VMoCr14 [Cmmm]; ML-r2SCAN; ω_p 3.2 eV
Li12TlCdHg6 [P-43n]; ML-r2SCAN; ω_p 4.7 eV
Sc3Ni3Ga2 [Cmcm]; ML-r2SCAN; ω_p 3.1 eV
BaVC [P4_3]; ML-r2SCAN; ω_p 2.1 eV
Lu6Co5Pd [C2]; ML-r2SCAN; ω_p 2.5 eV
Pt4CuGa2 [Ibam]; ML-r2SCAN; ω_p 5.1 eV
Y8Sc16Ag2Ru4C3 [Ibam]; ML-r2SCAN; ω_p 1.3 eV
LaPd4Se2 [P42/mnm]; ML-r2SCAN; ω_p 2.7 eV
Ba8InSn2 [C2/m]; ML-r2SCAN; ω_p 1.2 eV
NiPdPtAl [I-4m2]; ML-r2SCAN; ω_p 4.9 eV
Pd9In2Sb [P4/mmm]; ML-r2SCAN; ω_p 3.4 eV
CaZrAl2Ga4Cu2 [P3m1]; ML-r2SCAN; ω_p 3.7 eV